Machine-learning estimates for known or invented materials (not simulated directly):

Calculations on C$_{12}$H$_{8}$P$_{8}$ (space group P-1) with ML-r2SCAN + spin-orbit coupling yield a valence spin splitting coefficient α of 0.0000 eV Å.